Machine-learning estimates for possibly hypothetical materials (not simulated directly)

With ML-r2SCAN, we obtain for Al2Pt3Ta (2 0 3) in P4/mmm a surface energy γ of 2.01 J/m^2. Calculations on a S monovacancy in ScRb3S3 in P-6 with ML-DD-RSH-CAM (remark: further charges may be stable) yield an acceptor ionization energy (0/-1) of 4.55 eV. Calculations on GaPd2 (11-21) in P63/mmc with ML-r2SCAN yield a work function of 4.69 eV. Calculations on Y8As3Se4 in C2/m with ML-r²SCAN+rVV10 yield an estimated bandgap of 0.00 eV.